Surrogate-model predictions (not first-principles results):

compound & space group & functional & result \\
\hline
LiCTeO3F3 & P21/c & ML-r2SCAN+rVV10 & shear modulus μ 14.7 GPa \\
Ir3O13Sr2Ta2 & P-1, #2 & ML-HSE06 & estimated electronic band gap 0.43 eV \\